Surrogate-model predictions for possibly hypothetical materials (not first-principles results).

I41/amd HfSiO4(100) on F-43m AlAs(110) was studied in ML-r2SCAN+rVV10 with HSE06 band edges, where its valence band offset of HfSiO4 with respect to AlAs equals -4.11 eV. Ta2PtSe7 (C2/m) was studied in ML-r2SCAN+rVV10, where its unscreened plasma frequency equals 0.89 eV. Within ML-r2SCAN meta-GGA, rhombohedral BaZr12Ag6 (R-3m, rhombohedral) is found to have a ΔH_f of 0.02 eV atom⁻¹. A neutral Fe vacancy in MgFe2Cr3O8 (Cm) (Fe-rich) was studied in ML-r2SCAN+U, where its E_form equals 2.29 eV. Within ML-r2SCAN+rVV10 with HSE06 band edges, the interface between Mo(110) and CeO2(110) is found to have an n-type Schottky barrier of 0.57 eV. the junction between K0.5Ag0.5Ta0.75Nb0.25O3 and SrTiO3 grown on SrTiO3(001) was studied in an ML model of a dielectric-dependent hybrid with spin–orbit coupling (remark: this method failed a lab check), where its valence band offset of K0.5Ag0.5Ta0.75Nb0.25O3 with respect to SrTiO3 equals 0.07 eV. Within ML-r2SCANh, orthorhombic LaMg2NbN4 (Pmn21, orthorhombic) (remark: without LO-TO splitting) is found to have a highest phonon wavenumber at q = 0 (without LO–TO splitting) of 823 cm-1. Within ML-r2SCAN+rVV10, BeTe(110) [F-43m] with a SrSnO3(010) [Pnma] overlayer (remark: this method failed a lab check) is found to have a work of separation per unit area of 1.18 J/m^2. orthorhombic scandium oxide(001) (Pbcm, orthorhombic) (from the bulk band edges) was studied in ML-r2SCAN meta-GGA, where its valence band maximum below the vacuum level equals 6.67 eV. Within an ML model of a learned potential, Si26.3Al5.1Ti2.7O65.8 glass is found to have a mass density of 2.26 g/cc. Within ML-r2SCAN+rVV10 with HSE06 band edges, I4/mmm HfH2(112) on Pmc21 AlInN2(010) [wurtzite (10-10)] (remark: this method failed a lab check) is found to have an n-type Schottky barrier of 0.38 eV. Within ML-r2SCAN meta-GGA, hexagonal Gd5Si3C(0001) (P63/mcm, hexagonal) is found to have a γ_surf of 1.08 J/m^2. Within ML-r2SCAN+rVV10 with HSE06 band edges, a Ti3InN(100) [Pm-3m] contact on SrGa4O7(100) [C2/c] (remark: this method failed a lab check) is found to have an n-type Schottky barrier of 0.49 eV. Within ML-r2SCAN+rVV10, FrK4NaAg6Sb4 (Imm2) is found to have an electron effective mass m* of 0.32 m₀. triclinic In5GeSb3Te (P1, triclinic) was studied in ML-HSE06 with spin–orbit coupling, where its electron effective mass m* equals 0.050 m₀. Within ML-r2SCAN meta-GGA, Ti19Zr8.6Al6.9O65.5 glass (remark: a learned potential made the glass) is found to have a low-frequency dielectric constant of 23.2. monoclinic ordered NbAg3Te2Se0.8S1.2 (C2/c, monoclinic) was studied in ML-r2SCAN and r2SCAN+rVV10, where its static dielectric constant equals 7.6. Y6CuZn5 (I4/m) was studied in ML-r2SCAN meta-GGA, where its unscreened plasma frequency equals 3.43 eV. KNa2H9RuPt (P-42m) was studied in ML-r2SCAN meta-GGA, where its electron effective mass m* equals 0.72 m₀. Se at infinite dilution in fcc titanium was studied in ML-r2SCAN meta-GGA, where its E_sol relative to the pure solute element equals -1.25 eV. trigonal K3SrNp2O9(0001) (P-3m1, trigonal) was studied in an ML model of the study of adsorption in HSE06 (starting from r2SCAN's structures), where its HSE06 ΔE_ads(H) equals -1.83 eV. Within ML-r2SCAN+rVV10, Hf17.8La11.5Zr10.3O34.4N26 glass (remark: a learned potential made the glass) is found to have a mass density of 7.56 g/cc. SiGe(110) contacted by IrSn2 was studied in ML-r2SCAN meta-GGA, where its specific interfacial energy equals 0.71 J/m^2. orthorhombic Cs2LiVS4 (Fddd, orthorhombic) was studied in ML-r2SCAN+rVV10, where its hole mass equals 2.30 m₀. Within ML-r2SCAN meta-GGA, In2AsP(110) contacted by Nb3Au is found to have a specific interfacial energy of 0.36 J/m^2. Within ML-HSE06 with spin–orbit coupling, the junction between InxGa1−xAs (x = 0.5625) and In0.5Al0.5As0.875Sb0.125 grown on InAs(001) (remark: this method failed a lab check) is found to have a conduction band offset of In0.5Al0.5As0.875Sb0.125 with respect to In0.5625Ga0.4375As of 0.54 eV. The (11-1) surface of Cs3HTe2 (P21/c) was studied in ML-r2SCAN+rVV10, where its γ_surf equals 0.22 J/m^2. SnF4(001) [I4/mmm] grown on Ag2GeS3(110) [Cmc21], lattice match 2 was studied in ML-r2SCAN+rVV10 with HSE06 band edges, where its valence band offset of SnF4 with respect to Ag2GeS3 equals -5.03 eV. Within ML-r2SCAN meta-GGA, CuPtTeO6 (Pc) (at 300 K) is found to have a κ_L (isotopically pure) of 12.3 W m-1 K-1. orthorhombic lutetium sulfide (Fddd, orthorhombic) was studied in ML-r2SCAN+rVV10, where its direction-averaged phonon thermal conductivity of the isotopically pure crystal at 300 K from the Boltzmann transport equation with r2SCAN equals 5.0 W m-1 K-1. orthorhombic MgMoO(010) (Ima2, orthorhombic) was studied in ML-r2SCAN meta-GGA, where its vacuum work function equals 3.11 eV. amorphous Ge0.7Er0.3O1.85 on 4H-SiC was studied in ML-r2SCAN with hybrid band edges (remark: a learned potential made the glass; this method failed a lab check; 4f levels left out), where its CBO (Ge0.7Er0.3O1.85 relative to 4H-SiC) equals 0.06 eV.